Machine-learning estimates, not calculations

SiC (carborundum) [F-43m, cubic], interstitial molybdenum (Mo$_{i}$) diffusion, 3C, 3+ charge state; ML-estimated HSE; migration barrier: 2.82 eV